Surrogate-model predictions

crystal  space group  system  theory  result
alpha-Al2O3  R-3c  1NN complex of one I atom in place of a host O atom with substitutional La on the Al site  surrogate HSE06  binding energy of the -1 complex 1.04 eV
germanium  -  In_Ge-Te_Ge pair  ML-estimated HSE06  binding energy (positive if they attract) (In_Ge(-1) + Te_Ge(+2) → In_Ge–Te_Ge(+1)) 0.89 eV
GaSb  F-43m  interstitial platinum diffusion, zinc-blende, charge 0  estimated HSE06  migration barrier 0.48 eV
SrTiO3  -  interstitial As atoms in charge state +5, tetragonal  surrogate r2SCAN  migration barrier 2.42 eV